Learned estimates of DFT results for known or invented materials

compound  symmetry  functional  hyperbolic bandwidth [eV]
CaPd2Al2  P4/nmm  ML-r²SCAN  0.000
Zr5Hg3  No. 140  ML-r²SCAN  0.000
LaRu2  No. 194  ML-r²SCAN  0.000
Ca2Os3AuGa4  No. 115  ML-r²SCAN  0.000
WH  P63/mmc  ML-r²SCAN  0.000
Ti4GeSiC2  No. 187  ML-r²SCAN  0.000
Hf2NbPt  P4/mmm  ML-r²SCAN  0.000
Y3Rh4Zn  R-3m  ML-r²SCAN  0.000